Rough figures, taken from calculations and perturbed at random

Compound  Space group  System  Functional  Remark  Position of the +1/-1 level above the VBM [eV]
monoclinic HfO2  P21/c  nearest-neighbour pair of an interstitial F atom and S occupying one O site  approximate HSE06  S_O–F_i can rearrange into a lower defect  2.71